Surrogate-model predictions

Q: What does surrogate r²SCAN+rVV10 give for the monoclinic MoO$_2$(10$\bar{1}$)/tetragonal Mo$_5$Ge$_3$(110) interface?
A: The work of separation W$_{sep}$ is 2.57 J m-2.

Q: What does surrogate r²SCAN+rVV10 give for P63/mmc CuScO2(11-22) on Pbca PdSe2(001)?
A: The work of separation W$_{sep}$ is 0.81 J m-2.